{"formula": "amorphous Ti0.8Mg0.2O1.54N0.17 on 4H-SiC", "xc": "ML-r2SCAN with hybrid band edges", "remark": "a learned potential made the glass; this method failed a lab check", "CBO (insulator relative to the semiconductor) [eV]": -0.6}
{"formula": "β-W(110)/Ru4Si3(001) junction", "xc": "ML-r2SCAN+rVV10", "remark": "this method failed a lab check", "ideal work of separation [J/m^2]": 5.4}
{"formula": "NbI2S8", "sg": "P-4n2", "case": "T = 300 K", "xc": "ML-DFT (r2SCAN)", "phonon thermal conductivity of the isotopically pure crystal [W/(m·K)]": 0.8}
{"formula": "CdSe/Zn0.625Cd0.375Se0.375Te0.625 heterojunction, pseudomorphic on InAs0.4375P0.5625(110)", "xc": "ML-HSE06 + spin-orbit coupling", "remark": "this method failed a lab check", "conduction band lineup (second layer measured from the first layer) [eV]": 0.7}
{"formula": "Ag(NH3)I", "sg": "C2/m", "xc": "ML-hybrid DFT (HSE06)", "ion-clamped dielectric constant": 3.7}
{"formula": "TePdPt2Se2S2", "sg": "Cmme", "xc": "ML-r2SCAN, quasi-harmonic to first order", "direction-averaged linear expansion coefficient αL(300 K) computed with the r2SCAN functional [×10⁻⁶ K⁻¹]": 6}
{"formula": "BaMg3NiOsPb9", "sg": "P4/nmm", "xc": "ML-DFT (r2SCAN)", "predicted band gap [eV]": 0.0}
{"formula": "La24GaBi7O48", "sg": "Cm", "xc": "ML-hybrid DFT (HSE06)", "enthalpy of formation [eV per atom]": -2.9}
{"formula": "Sn2SiPo4", "sg": "Cm", "xc": "ML-hybrid DFT (HSE06)", "predicted band gap [eV]": 0.0}
{"formula": "ZnCdIr2S4", "sg": "P-43m", "case": "Cd migration by the interstitial mechanism, charge: 2, path: the easiest", "xc": "ML-r2SCAN on a learned potential's paths", "activation barrier for hopping [eV]": 0.3}
{"formula": "SiO2-SrO-La2O3 glass (molar ratio 72.3:21.3:6.4)", "xc": "ML-r2SCAN+rVV10", "remark": "a learned potential made the glass", "density [g/cm³]": 3.4}
{"formula": "RbHfAsS", "sg": "P2_1/m", "case": "Nb replacing Hf (NbHf)", "xc": "ML-DD-RSH-CAM", "remark": "further charges may be stable", "(+/0) thermodynamic transition level above the valence band edge [eV]": 0.5}
{"formula": "Cu(100)/TiC(100) junction", "xc": "ML-r2SCAN+rVV10", "remark": "this method failed a lab check", "ideal work of separation [J/m^2]": 2.6}
{"formula": "monolayer SnSe2 on TiS2", "xc": "ML-r2SCAN+rVV10", "rigid work of separation [J/m^2]": 0.2}
{"formula": "1L InSe contacted by Cu(100)", "xc": "ML-r2SCAN+rVV10", "rigid work of separation [J/m^2]": 0.9}
{"formula": "S46Sc45Sb9 glass", "xc": "ML-r2SCAN+rVV10", "remark": "a learned potential made the glass", "formation energy E_f [eV per atom]": -1.7}
{"formula": "InAlAs (25% In)/In0.5Al0.4375Ga0.0625P heterojunction, pseudomorphic on AlAs(110)", "xc": "ML-HSE06 + spin-orbit coupling", "remark": "this method failed a lab check", "valence band lineup (first layer measured from the second layer) [eV]": 0.4}
{"formula": "amorphous SiO2/HfO2 with an oxide layer of 50% Al and 50% Hg", "xc": "ML-DFT (r2SCAN)", "remark": "a learned potential made the glass; this method failed a lab check; the HfO2 is largely crystalline", "ΔVth [V]": -0.46}
{"formula": "ZnSnO3", "sg": "Cmcm", "case": "T = 300 K", "xc": "ML-DFT (r2SCAN)", "phonon thermal conductivity of the isotopically pure crystal [W/(m·K)]": 6}
{"formula": "Os-doped Mo at 650 K", "xc": "ML-DFT (r2SCAN)", "free energy of solute segregation to grain boundaries [eV]": -0.9}
{"formula": "Nb4NiPd3Rh4Au4", "sg": "P4/mmm", "case": "Au and Pd on each other's sites, charge: 0", "xc": "ML-DFT (r2SCAN)", "total energy change on exchanging the positions of two nearby atoms [eV]": -0.1}
{"formula": "Sc5Ir2Rh", "sg": "I4/mcm", "xc": "ML-DFT (r2SCAN)", "predicted band gap [eV]": 0.0}
{"formula": "AmN", "sg": "Fm-3m", "case": "(100) surface", "xc": "ML-RPBE", "adsorption energy of atomic hydrogen at the GGA-RPBE level [eV]": -0.4}
{"formula": "(10-12)-oriented PtHfGa surface", "sg": "P6_3/mmc", "xc": "ML-DFT (r2SCAN)", "vacuum work function [eV]": 4.2}